Machine-learning estimates, not calculations

Within ML-estimated HSE06, Ru occupying one C site directly beside an interstitial F atom in 4H-SiC in P63mc is found to have a complex binding energy, Ru_C(+1) + F_i(-1) → Ru_C–F_i(0) of 1.38 eV. Within ML-HSE06, the F_i-Mn_i complex in HfO2 in Pca21 is found to have a binding energy for all-neutral constituents of 2.88 eV.